Learned estimates of DFT results for materials that may not exist (not simulated directly):

- FeF2(110) [P42/mnm]/KCl(100) [Fm-3m] heterointerface, coincidence cell 3: ML-r2SCAN+rVV10 with HSE06 band edges valence-band edge of FeF2 above that of KCl 2.4 eV
- Na2PtO2(001) [Immm]/Si2N2O(110) [Cmc21] heterointerface, coincidence cell 2: ML-r2SCAN+rVV10 with HSE06 band edges valence-band edge of Na2PtO2 above that of Si2N2O 1.3 eV
- InSe(0001) [P63/mmc]/AgIn5Se8(001) [P-42m] heterointerface: ML-r2SCAN+rVV10 with HSE06 band edges valence-band edge of InSe above that of AgIn5Se8 0.1 eV
- InTaO4(010) [P2/c]/SnS2(0001) [P-3m1] heterointerface: ML-r2SCAN+rVV10 with HSE06 band edges valence-band edge of InTaO4 above that of SnS2 -0.3 eV
- NaMgF3(001) [Pnma]/CuPN2(100) [I-42d] heterointerface: ML-r2SCAN+rVV10 with HSE06 band edges valence-band edge of NaMgF3 above that of CuPN2 -4.7 eV
- Bi2MoO6(100) [Pca21]/SnS2(0001) [P-3m1] heterointerface: ML-r2SCAN+rVV10 with HSE06 band edges valence-band edge of Bi2MoO6 above that of SnS2 -0.3 eV
- La2O2Te(101) [I4/mmm]/BaTiF6(11-20) [R-3m] heterointerface: ML-r2SCAN+rVV10 with HSE06 band edges valence-band edge of La2O2Te above that of BaTiF6 6.0 eV
- F-43m BeSe(110) on R3m Sb2TeSe2(0001): ML-r2SCAN+rVV10 with HSE06 band edges valence-band edge of BeSe above that of Sb2TeSe2 -1.4 eV
- CuScO2(10-10) [P63/mmc]/GaSe(0001) [P-6m2] heterointerface: ML-r2SCAN+rVV10 with HSE06 band edges valence-band edge of CuScO2 above that of GaSe -0.3 eV
- P-43m Cu3TaTe4(100) on Fd-3m Ge(100): ML-r2SCAN+rVV10 with HSE06 band edges valence-band edge of Cu3TaTe4 above that of Ge -0.9 eV
- ZnTe(110) [F-43m]/YCuO2(11-20) [P63/mmc] heterointerface: ML-r2SCAN+rVV10 with HSE06 band edges valence-band edge of ZnTe above that of YCuO2 1.0 eV
- TbN(100) [Fm-3m]/Bi2O2Se(103) [I4/mmm] heterointerface: ML-r2SCAN+rVV10 with HSE06 band edges (remark: 4f levels left out) valence-band edge of TbN above that of Bi2O2Se 0.7 eV
- Pbca PdSe2(001) on C2/c Nb2O5(100): ML-r2SCAN+rVV10 with HSE06 band edges valence-band edge of PdSe2 above that of Nb2O5 3.3 eV
- Sr2Sn(001) [Pnma]/SiO2(01-11) [P3221] heterointerface: ML-r2SCAN+rVV10 with HSE06 band edges valence-band edge of Sr2Sn above that of SiO2 5.7 eV
- LiBr(100) [Fm-3m]/CuInS2(101) [I-42d] heterointerface: ML-r2SCAN+rVV10 with HSE06 band edges valence-band edge of LiBr above that of CuInS2 -1.8 eV
- Ag2GeS3(100) [Cmc21]/IrP3(110) [Im-3] heterointerface: ML-r2SCAN+rVV10 with HSE06 band edges valence-band edge of Ag2GeS3 above that of IrP3 -1.3 eV
- BN(0001) [P63/mmc]/CdTe(111)B [F-43m] heterointerface: ML-r2SCAN+rVV10 with HSE06 band edges valence-band edge of BN above that of CdTe -2.0 eV
- Imm2 SrSi6N8(010) on F-43m AgI(100): ML-r2SCAN+rVV10 with HSE06 band edges valence-band edge of SrSi6N8 above that of AgI -0.6 eV
- BN(100) [F-43m]/BaHfN2(001) [P4/nmm] heterointerface: ML-r2SCAN+rVV10 with HSE06 band edges valence-band edge of BN above that of BaHfN2 -0.6 eV
- Cs2HgO2(110) [I4/mmm]/GdTaO4(010) [P2/c] heterointerface: ML-r2SCAN+rVV10 with HSE06 band edges (remark: 4f levels left out) valence-band edge of Cs2HgO2 above that of GdTaO4 1.5 eV
- AgAlSe2(101) [I-42d]/CdS(110) [F-43m] heterointerface: ML-r2SCAN+rVV10 with HSE06 band edges valence-band edge of AgAlSe2 above that of CdS 0.6 eV
- KSnAs(10-10) [P63mc]/HfO2(110) [Fm-3m] heterointerface, coincidence cell 2: ML-r2SCAN+rVV10 with HSE06 band edges valence-band edge of KSnAs above that of HfO2 4.0 eV
- Sr2SnS4(010) [Ama2]/CuGaSe2(101) [I-42d] heterointerface: ML-r2SCAN+rVV10 with HSE06 band edges valence-band edge of Sr2SnS4 above that of CuGaSe2 -1.2 eV
- InF3(0001) [R-3c]/AgSbF6(100) [Ia-3] heterointerface: ML-r2SCAN+rVV10 with HSE06 band edges valence-band edge of InF3 above that of AgSbF6 -2.8 eV
- Ca2Si(011) [Pnma]/AlGaN2(100) [Pmc21] [wurtzite (11-20)] heterointerface: ML-r2SCAN+rVV10 with HSE06 band edges valence-band edge of Ca2Si above that of AlGaN2 2.5 eV
- KZnF3(100) [Pm-3m]/BP(100) [F-43m] heterointerface: ML-r2SCAN+rVV10 with HSE06 band edges valence-band edge of KZnF3 above that of BP -2.7 eV
- CuInSe2(101) [I-42d]/ZnTe(110) [F-43m] heterointerface, coincidence cell 2: ML-r2SCAN+rVV10 with HSE06 band edges valence-band edge of CuInSe2 above that of ZnTe -0.1 eV
- NaN3(01-12) [R-3m]/Cu2HgSiSe4(110) [Pmn21] heterointerface: ML-r2SCAN+rVV10 with HSE06 band edges valence-band edge of NaN3 above that of Cu2HgSiSe4 -1.4 eV
- CuGaSe2(110) [I-42d]/CuGaS2(110) [I-42d] heterointerface: ML-r2SCAN+rVV10 with HSE06 band edges valence-band edge of CuGaSe2 above that of CuGaS2 0.4 eV
- F-43m CuBr(110) on P6222 CrSi2(10-10): ML-r2SCAN+rVV10 with HSE06 band edges valence-band edge of CuBr above that of CrSi2 -0.6 eV
- Ge(110) [Fd-3m]/SrMg2As2(10-11) [P-3m1] heterointerface: ML-r2SCAN+rVV10 with HSE06 band edges valence-band edge of Ge above that of SrMg2As2 0.6 eV
- Fm-3m Xe(110) on P42/mmc PtS(110): ML-r2SCAN+rVV10 with HSE06 band edges valence-band edge of Xe above that of PtS -2.7 eV